At the ML-DFT (r2SCAN) level, BaV$_{2}$WO$_{6}$ in P$\bar{6}$2m, no. 189 shows a vibrational Helmholtz free energy at 50 K of 66.1 meV per atom.
At the ML-r²SCAN+rVV10 shifted to the HSE06 gap level, CsLi$_{3}$Cu$_{6}$S$_{5}$ in P31m, no. 157 shows an E$_{onset}$ (direct absorption, α = 1/μm) of 2.00 eV.
At the ML-r²SCAN+U level, Ga$_{3}$FeO$_{6}$ in R$\bar{3}$, no. 148 shows a spacing between the uppermost valence band and the next one of like spin of 0.002 eV.
According to ML-r²SCAN+U, FeTi3Ir2(PO4)6 in R3 has a spacing between the uppermost valence band and the next one of like spin of 0.236 eV.